Machine-learning estimates, not calculations

tetragonal tantalum arsenide (001)/rhombohedral barium hexafluorostannate (11-20) junction
functional: ML-r²SCAN+rVV10
remark: this method failed a lab check: work of separation
work of separation: 0.17 J/m²

rhombohedral antimony(0001)/body-centered cubic niobium(110) junction
functional: ML-r²SCAN+rVV10
work of separation: 1.84 J/m²

tetragonal tungsten monoboride (001)/face-centered cubic gold(100) junction
functional: ML-r²SCAN+rVV10
work of separation: 2.71 J/m²

ε-Ni$_{3}$N(11-21)/tetragonal TaRu(101) junction
functional: ML-r²SCAN+rVV10
work of separation: 4.75 J/m²

P21/m Ta2Se3(10-1) on Cmcm TiSi2(010)
functional: ML-r²SCAN+rVV10
work of separation: 1.44 J/m²

cubic germanium telluride (100)/tetragonal PZT 50/50 (110) [perovskite (100)] junction
functional: ML-r²SCAN+rVV10
work of separation: 0.66 J/m²

orthorhombic Zr$_{2}$Se(110)/silica(001) [P4$_{1}$2$_{1}$2] junction
functional: ML-r²SCAN+rVV10
remark: this method failed a lab check: work of separation
work of separation: 2.74 J/m²

Fd-3m Bi2Ir2O7(110) on I4/m Ti5Te4(100)
functional: ML-r²SCAN+rVV10
work of separation: 2.77 J/m²

palladium monosilicide (011) (MnP structure)–magnesium(0001) interface
functional: ML-r²SCAN+rVV10
remark: this method has passed no lab check, and failed one on pairs that react
work of separation: 1.99 J/m²

monoclinic hafnium triselenide (10-1)/orthorhombic Sr$_{3}$GeO(100) junction
functional: ML-r²SCAN+rVV10
work of separation: 1.63 J/m²

Pt3Sn(111) on Al2O3(11−20) (corundum structure)
functional: ML-r²SCAN+rVV10
remark: this method failed a lab check: a work of adhesion's change between two substrates
work of separation: 0.91 J/m²

P63/mmc Pm(0001) on Fd-3m ZrMo2(111)
functional: ML-r²SCAN+rVV10
work of separation: 3.43 J/m²

tetragonal InGaP$_{2}$(112) [zincblende (110)]/cubic aluminum phosphide (110) junction
functional: ML-r²SCAN+rVV10
work of separation: 2.11 J/m²

cubic MgSe$_{2}$(100)/NaCl-type lutetium nitride (100) junction
functional: ML-r²SCAN+rVV10
work of separation: 0.67 J/m²

F-43m LiZnP(110) on I23 Bi12SiO20(110)
functional: ML-r²SCAN+rVV10
work of separation: 0.83 J/m²

face-centered cubic rhodium(111)/orthorhombic diniobium carbide (100) junction
functional: ML-r²SCAN+rVV10
work of separation: 4.38 J/m²

1T-PtTe$_{2}$(0001)/monoclinic lanthanum niobate (110) junction
functional: ML-r²SCAN+rVV10
remark: this method failed a lab check: work of separation
work of separation: 0.43 J/m²

cubic CoGa(110)/cubic SrMg(100) junction
functional: ML-r²SCAN+rVV10
work of separation: 2.26 J/m²

hexagonal Zr$_{5}$Si$_{3}$(10-10)/cubic TiIr$_{3}$(100) junction
functional: ML-r²SCAN+rVV10
work of separation: 5.86 J/m²

Pnnm FeAs2(001) on P63/m Ba4Ta2O9(0001)
functional: ML-r²SCAN+rVV10
work of separation: 0.54 J/m²

tetragonal zirconium silicon sulfide (001)/pyroxene-type BiGaO$_{3}$(100) junction
functional: ML-r²SCAN+rVV10
remark: this method failed a lab check: work of separation
work of separation: 0.5 J/m²

cubic iridium(100)/hexagonal Ti$_{2}$AlC(0001) junction
functional: ML-r²SCAN+rVV10
work of separation: 6.99 J/m²

cubic LaPd$_{3}$(110)/tetragonal CuAu(001) junction
functional: ML-r²SCAN+rVV10
work of separation: 3.51 J/m²

tetragonal lead titanate (100)/orthorhombic Bi$_{2}$GeO$_{5}$(110) junction
functional: ML-r²SCAN+rVV10
work of separation: 1.38 J/m²